Estimated by a model fitted to DFT

| Compound | Method | Remark | Work of separation [J m-2] |
|---|---|---|---|
| I41/amd Mo2N(001) on C2/m Ni3Sn4(001) | surrogate r²SCAN+rVV10 | - | 2.53 |
| monoclinic Pt₃Si (110)/D019 Ti₃Al (101̄0) stack | surrogate r²SCAN+rVV10 | - | 5.14 |
| P6/mmm TaB2(0001) on P21/c TaON(100) | surrogate r²SCAN+rVV10 | this method failed a lab check: work of separation | 2.97 |
| tetragonal Zr₂Si (211)/cubic PbS (111) stack | surrogate r²SCAN+rVV10 | this method failed a lab check: work of separation | 1.94 |
| cubic SrS (100)/cubic InSb (100) stack | surrogate r²SCAN+rVV10 | - | 0.44 |
| hexagonal YSi₂ (112̄0)/TiAl3-type NbGa₃ (101) stack | surrogate r²SCAN+rVV10 | - | 2.26 |
| rhombohedral InF₃ (0001)/orthorhombic ScAlO₃ (110) stack | surrogate r²SCAN+rVV10 | - | 1.6 |
| cubic RhSi (110)/hexagonal Zr₅Al₃C (101̄0) stack | surrogate r²SCAN+rVV10 | - | 3.48 |
| hexagonal LiPd (0001)/cubic BaSnO₃ (100) stack | surrogate r²SCAN+rVV10 | this method failed a lab check: work of separation | 2.76 |
| orthorhombic CrB (021)/CrB-type TaB (010) stack | surrogate r²SCAN+rVV10 | - | 6.18 |
| hexagonal Ru (101̄1)/TiO₂ (100) (P4₂/mnm) stack | surrogate r²SCAN+rVV10 | this method failed a lab check: work of separation | 1.46 |
| face-centered cubic Th (110)/monoclinic SrBiO₃ (010) stack | surrogate r²SCAN+rVV10 | this method failed a lab check: work of separation | 4.6 |